Estimated by a model fitted to DFT

Compound; Functional; Remark; Result
Ti3B4 (001) (Immm) grown on PtS (110) (P4_2/mmc); ML-estimated r²SCAN+rVV10; this method failed a lab check: work of separation; work per unit area to separate the interface into two free surfaces 3.8 J m-2
I4/mmm NbGa3(112) on R3m MoS2(0001); ML-estimated r²SCAN+rVV10; this method failed a lab check: work of separation; work per unit area to separate the interface into two free surfaces 0.6 J m-2
VB2 (10-11) (P6/mmm) grown on MgSe (100) (Fm-3m); ML-estimated r²SCAN+rVV10; this method failed a lab check: work of separation; work per unit area to separate the interface into two free surfaces 0.8 J m-2
P63/mmc Ti3AlC2(0001) on Fddd TiGe2(111); ML-estimated r²SCAN+rVV10; -; work per unit area to separate the interface into two free surfaces 3.7 J m-2
Zr5Te6 (11-20) (P-3m1) grown on LiPb (10-11) (R-3m); ML-estimated r²SCAN+rVV10; -; work per unit area to separate the interface into two free surfaces 1.2 J m-2
TaSb2 (20-1) (C2/m) grown on BN (100) (F-43m); ML-estimated r²SCAN+rVV10; this method failed a lab check: work of separation; work per unit area to separate the interface into two free surfaces 0.9 J m-2
FeCo (110) (Pm-3m) grown on CdSe (100) (F-43m); ML-estimated r²SCAN+rVV10; this method failed a lab check: work of separation; work per unit area to separate the interface into two free surfaces 1.9 J m-2
Pnma Ir2Si(010) on Fm-3m Ni(100); ML-estimated r²SCAN+rVV10; -; work per unit area to separate the interface into two free surfaces 4.5 J m-2
Ti8C5 (01-15) (R-3m) grown on WP2 (010) (Cmc2_1); ML-estimated r²SCAN+rVV10; -; work per unit area to separate the interface into two free surfaces 3 J m-2
FeAl6 (100) (Cmcm) grown on HfO2 (101) (P4_2/nmc); ML-estimated r²SCAN+rVV10; this method failed a lab check: work of separation; work per unit area to separate the interface into two free surfaces 1.4 J m-2
Ga(010) on TiO2(101) (anatase structure); ML-estimated r²SCAN+rVV10; this method failed a lab check: a work of adhesion's change between two substrates; reversible work per unit area to separate the interface into two free surfaces 0.6 J m-2
ScS (100) (Fm-3m) grown on FeNi3 (100) (Pm-3m); ML-estimated r²SCAN+rVV10; -; work per unit area to separate the interface into two free surfaces 2.5 J m-2